Y2NiIrB2La2 [P-4m2, tetragonal] / ML-r2SCAN / Poisson coefficient 0.316